Crystal	Space group	Case	Method	Remark	Result
MoIr2Zn	P4/mmm	(103) surface	ML-r2SCAN	-	vacuum work function 4.79 eV
Cr5Al2C3(0001)	P63/mmc, no. 194	-	ML-r2SCAN	-	vacuum work function 4.50 eV
Mg2TeS(11-20)	R3m, no. 160	-	an ML model of the study of adsorption in HSE06+D4 (starting from r2SCAN+rVV10's structures)	-	ΔE_ads(CO) at the HSE06-D4 level -0.52 eV
NaCaPd2Sn	Cm, no. 8	-	ML-LDA	-	compression modulus 66 GPa
Ba7Mg4Sb8(11-20)	P3m1, no. 156	-	ML-r2SCAN+rVV10	-	surface energy γ 0.69 J/m²
ZnS0.9375Te0.0625/AlP on Ge(001)	-	-	ML-HSE06 + spin-orbit coupling	this method failed a lab check	valence band offset (first layer relative to the second layer) -0.22 eV
Dy2FeNiSn2	P-3m1, no. 164	-	ML-r2SCAN	-	elastic shear modulus 42.4 GPa
Sb	R-3m	dilute Ni solute	ML-r2SCAN+rVV10	-	dissolution energy from the elemental solute 0.98 eV
Cs8Al2O7	P42/mnm, no. 136	-	ML-r2SCAN+U	-	elastic shear modulus 10.9 GPa
C11H13ON4Cl	P1	-	ML-HSE06	-	estimated band gap Eg 4.35 eV
Ac4Au2O9	Pbcn, no. 60	-	ML-r2SCAN	-	elastic shear modulus 42.2 GPa
Gd(OH)S	Pnma, no. 62	-	ML-r2SCAN, quasi-harmonic to first order	-	r²SCAN orientation-averaged coefficient of linear thermal expansion at 300 K 12.1 ×10⁻⁶ K⁻¹
HfIr5B2	Immm, no. 71	-	ML-r2SCAN	-	plasma frequency 4.50 eV
Zn31.8Ge6.5W3.4Al1.3O57 glass	-	-	ML-r2SCAN	a learned potential made the glass	static dielectric constant ε0 12.5
SrZn4CrTeO10	P-1, no. 2	-	ML-r2SCAN	-	static relative permittivity 13.7
Tl2GeTe3	Pnma, no. 62	-	ML-r2SCAN+rVV10	-	elastic shear modulus 9.9 GPa
Ta13.7Ti13.4Sc4.8O68.2 glass	-	-	ML-r2SCAN+rVV10	a learned potential made the glass	formation energy -3.24 eV/atom
CaRu2Sb2	I4/mmm	-	ML-r2SCAN	-	estimated band gap Eg 0.00 eV
Li3Ag2	Cmcm, no. 63	neutral Ag vacancy (V(Ag)), Ag-rich	ML-r2SCAN	-	energy of formation 0.74 eV
In0.8125Ga0.1875As/Al0.6875Ga0.3125As0.5Sb0.5 on InP(001)	-	-	ML-HSE06 + spin-orbit coupling	this method failed a lab check	conduction band offset (second layer relative to the first layer) 1.16 eV
Pd in Ta at 700 K	-	-	ML-r2SCAN	-	Gibbs energy of GB segregation -0.52 eV
Sr0.5Pb0.5TiO3/PbTiO3 on LSAT(001)	-	-	an ML model of a dielectric-dependent hybrid + spin-orbit coupling	this method failed a lab check	conduction band offset (second layer relative to the first layer) -0.10 eV
Lu2CuSn3	P3m1, no. 156	-	ML-r2SCAN	-	estimated band gap Eg 0.00 eV
InSb0.0625As0.9375–InP heterointerface on InP(001)	-	-	ML-HSE06 + spin-orbit coupling	this method failed a lab check	conduction band offset (second layer relative to the first layer) 0.48 eV
amorphous Hf44Zr31La25 oxide	-	-	ML-r2SCAN with HSE06's shift	a learned potential made the glass; this method failed a lab check	estimated Tauc gap 5.31 eV
Cu3Te2S	Cc, no. 9	-	ML-r2SCAN	-	plasma frequency 3.64 eV
P63/mmc Cr2AlC(0001) on Cmc21 Bi2GeO5(110)	-	-	ML-r2SCAN+rVV10	this method failed a lab check	ideal work of separation 2.58 J/m²
NiCl2 (0001)/CuGaSe2 (110) interface	-	-	ML-r2SCAN+rVV10	this method failed a lab check	ideal work of separation 0.19 J/m²
In0.5625Ga0.4375P/In0.125Al0.875As0.6875P0.3125 on GaAs(001)	-	-	ML-HSE06 + spin-orbit coupling	this method failed a lab check	conduction band offset (second layer relative to the first layer) -0.02 eV
Bi	C2/m	dilute Zn solute	ML-r2SCAN+rVV10	-	dissolution energy from the elemental solute 0.61 eV
VAl2	Pnma	-	ML-r2SCAN	-	elastic shear modulus 83 GPa
Hf21Ti7.7Si4.7O66.7 glass	-	-	ML-r2SCAN with HSE06's shift	a learned potential made the glass; this method failed a lab check	estimated Tauc gap 4.36 eV